Task: estimate the ML-r2SCAN result for the tetragonal Bi₂Ti₂SrO (001) surface (P4/mmm).
Answer: workfunction 2.33 eV

Q: What does ML-r2SCAN give for the (100) surface of MgPdCuGe (F-43m)?
A: The workfunction is 4.26 eV.

Task: estimate the ML-r2SCAN result for the (01-12) surface of Ti3W10C13 (R-3m).
Answer: workfunction 4.63 eV

Task: estimate the ML-r2SCAN result for the trigonal S₃AgCu₂ (101̄0) surface (P3̄m1).
Answer: workfunction 5.42 eV

Q: What does ML-r2SCAN give for the trigonal Co₂CaN₂ (101̄2) surface (P3̄m1)?
A: The workfunction is 3.22 eV.

Q: What does ML-r2SCAN give for the monoclinic Al₃Sr₂Na₄Si₂₅ (010) surface (C2/m)?
A: The workfunction is 3.90 eV.

Task: estimate the ML-r2SCAN result for the tetragonal Li₂NiSb₂ (100) surface (I4/mmm).
Answer: workfunction 3.90 eV

Q: What does ML-r2SCAN give for the orthorhombic Cu₂CeSi (131) surface (Cmcm)?
A: The workfunction is 3.49 eV.